Estimates for ideal, clean interfaces

Formula, Theory, Remark, W_sep [J m⁻²]
potassium(110) on top of platinum(111), ML-r2SCAN+rVV10, -, 1.8
C2/m CuAl(10-1) on P63/mmc Ti3AlC2(0001), ML-r2SCAN+rVV10, -, 3.72
P-31c Ti3O(0001) on Pm-3m CsHgF3(110), ML-r2SCAN+rVV10, this method failed a lab check: work of separation, 4.53
niobium tetratelluride (111) on top of sodium selenide (111), ML-r2SCAN+rVV10, this method failed a lab check: work of separation, 0.28
LaRh2(110) on top of NbIr(110), ML-r2SCAN+rVV10, -, 4.18
rhodium(001) deposited on BaO-terminated barium stannate (001) (cubic perovskite structure), ML-r2SCAN+rVV10, this method failed a lab check: a work of adhesion's change between two substrates, 1.05
Ir4Si5(001) on top of palladium diantimonide (111), ML-r2SCAN+rVV10, -, 2.57
FeNi(100) on top of RbLuSe2(11-20), ML-r2SCAN+rVV10, this method failed a lab check: work of separation, 1.15